crystal, functional, remark, ideal work of separation [J m⁻²]
orthorhombic Sr₂PdO₃ (001)/monoclinic PbTi₃O₇ (100) interface, ML-r²SCAN+rVV10, this method failed a lab check, 0.94
trigonal lanthanum oxysulfide (0001)/silica (110) (I4̄2d) interface, ML-r²SCAN+rVV10, this method failed a lab check, 2.22
F-43m BeTe(111)B on Fd-3m ZnGa2O4(100), ML-r²SCAN+rVV10, this method failed a lab check, 2.28
hexagonal thallium indium disulfide (101̄0)/orthorhombic lanthanum gallate (100) interface, ML-r²SCAN+rVV10, this method failed a lab check, 0.68
L12 VIr₃ (110)/cubic sodium chloride (100) interface, ML-r²SCAN+rVV10, this method failed a lab check, 0.81
MAX-phase Ti₂AlN (0001)/rhombohedral NaHoS₂ (0001) interface, ML-r²SCAN+rVV10, this method failed a lab check, 0.39
monoclinic tantalum diantimonide (101̄)/tetragonal Pd₄Se (001) interface, ML-r²SCAN+rVV10, this method failed a lab check, 2.60
MAX-phase Ti₂AlN (0001)/rhombohedral bismuth telluride (0001) interface, ML-r²SCAN+rVV10, this method failed a lab check, 2.42
tetragonal magnesium silicon arsenide (101)/cubic indium antimonide (110) interface, ML-r²SCAN+rVV10, this method failed a lab check, 0.76
tetragonal neodymium oxytelluride (101)/cubic germanium telluride (100) interface, ML-r²SCAN+rVV10, this method failed a lab check, 0.58
cubic scandium nitride (100)/rhombohedral silver indium oxide (011̄2) interface, ML-r²SCAN+rVV10, this method failed a lab check, 1.18
orthorhombic niobium monoboride (010)/orthorhombic scandium digermanide (010) interface, ML-r²SCAN+rVV10, this method failed a lab check, 4.51
monoclinic calcium orthovanadate (100)/cubic gallium antimonide (110) interface, ML-r²SCAN+rVV10, this method failed a lab check, 0.61
hexagonal molybdenum ditelluride (0001)/cubic barium stannate (100) interface, ML-r²SCAN+rVV10, this method failed a lab check, 0.51
monoclinic Ir₄Si₅ (001)/fcc copper (111) interface, ML-r²SCAN+rVV10, this method failed a lab check, 3.08
P63/mmc Ti(10-10) on Pnma Mg2SiO4(100), ML-r²SCAN+rVV10, this method failed a lab check, 1.85
"bcc lithium (100)/rhombohedral KDyS₂ (101̄4) interface, lattice match 2", ML-r²SCAN+rVV10, this method failed a lab check, 0.58
C15 ScNi₂ (111)/trigonal germanium dioxide (101̄0) interface, ML-r²SCAN+rVV10, this method failed a lab check, 4.23
tetragonal Sr₂ZnN₂ (001)/cubic cesium bromide (100) interface, ML-r²SCAN+rVV10, this method failed a lab check, 0.34
half-Heusler LiAlSi (110)/cubic yttrium oxide (110) interface, ML-r²SCAN+rVV10, this method failed a lab check, 1.34
rhombohedral RbTmO₂ (0001)/cubic strontium fluoride (110) interface, ML-r²SCAN+rVV10, this method failed a lab check, 0.32
cubic lead telluride (111)/cubic gallium nitride (110) interface, ML-r²SCAN+rVV10, this method failed a lab check, 0.67
cubic calcium (100)/orthorhombic Y₃GaO₆ (110) interface, ML-r²SCAN+rVV10, this method failed a lab check, 1.25
"B20 PdGa (100)/fcc copper (100) interface, lattice match 3", ML-r²SCAN+rVV10, this method failed a lab check, 2.76